ML estimates for known or invented materials:

tetragonal Ba3Sr3Tb3Sc3Ni4 (space group #129) by ML-DFT-r2SCAN -> longitudinal sound speed 2.8 km/s